Properties predicted by machine learning for materials that may not exist.

* CeNbAsSe (P4/nmm, #129): ML-r2SCAN longitudinal sound speed 4.6 km/s
* Ta6Ti7Al2O32 (C2, #5): ML-r2SCAN longitudinal sound speed 7.1 km/s
* Y2Au4SnSi3 (Cmmm, #65): ML-r2SCAN longitudinal sound speed 4.0 km/s
* Pb2ThO4 (I4/mmm, #139): ML-r2SCAN+U longitudinal sound speed 3.5 km/s
* Ti4Ni2O (Fd-3m): ML-r2SCAN longitudinal sound speed 7.2 km/s
* Ni5Cu4Zn (P4/mmm, #123): ML-r2SCAN longitudinal sound speed 5.5 km/s
* Bi2Sb2Au (P63/m): ML-r2SCAN+rVV10 longitudinal sound speed 2.9 km/s
* Ti2Te3 (C2/m): ML-r2SCAN longitudinal sound speed 3.9 km/s
* AgErS2 (P1): ML-r2SCAN longitudinal sound speed 4.0 km/s
* Al20NiIr3Pd16 (P-6m2, #187): ML-r2SCAN longitudinal sound speed 5.5 km/s
* SrMo2O4(AsO4)2 (P2_1/c, #14): ML-r2SCAN longitudinal sound speed 4.7 km/s
* Eu2SiTe4 (P2_1, #4): ML-r2SCAN+rVV10 longitudinal sound speed 2.9 km/s
* CuNi3S4 (P-4m2): ML-r2SCAN longitudinal sound speed 5.2 km/s
* Ac5HfI6 (C2/m): ML-r2SCAN longitudinal sound speed 2.5 km/s
* Y8Al4Co4Ir2Pd (I4/mmm, #139): ML-r2SCAN longitudinal sound speed 4.6 km/s
* Co5Cu2Ni5Ge3As2 (R3m): ML-r2SCAN longitudinal sound speed 5.4 km/s
* Mg3Ge2O5(OH)4 (P6_3cm, #185): ML-r2SCAN+rVV10 longitudinal sound speed 5.9 km/s
* Sc5VC4 (C2/m): ML-r2SCAN longitudinal sound speed 8.0 km/s
* Ti4Pd5Y (Pmmm): ML-r2SCAN longitudinal sound speed 5.0 km/s
* CdMoO2(SeO4) (P21/c): ML-r2SCAN longitudinal sound speed 4.4 km/s
* Sr2SnC3 (P-31m, #162): ML-r2SCAN longitudinal sound speed 4.8 km/s
* Ba3SbN (Pnma, #62): ML-r2SCAN longitudinal sound speed 3.4 km/s
* Ti3Cr(VO4)6 (R3, #146): ML-r2SCAN+U longitudinal sound speed 5.2 km/s
* MgCa3O4 (P1, #1): ML-r2SCAN longitudinal sound speed 8.0 km/s
* RhMoSe2S2 (P-6m2, #187): ML-r2SCAN+rVV10 longitudinal sound speed 3.8 km/s
* BaSr7Pd2Ti6O24 (P3m1, #156): ML-r2SCAN+U longitudinal sound speed 7.3 km/s
* Zn2Ni(PO4)2 (P-1, #2): ML-r2SCAN+U longitudinal sound speed 6.0 km/s
* GeMgTeS (Cc, #9): ML-r2SCAN+rVV10 longitudinal sound speed 3.7 km/s
* PdIn8 (I4/mmm, #139): ML-r2SCAN longitudinal sound speed 2.8 km/s
* Co11Si5 (Pm-3m): ML-r2SCAN longitudinal sound speed 7.0 km/s
* Ca7Bi2Sb5 (Pmc21): ML-r2SCAN+rVV10 longitudinal sound speed 3.7 km/s
* GeAsPt13 (P-3m1, #164): ML-r2SCAN longitudinal sound speed 3.9 km/s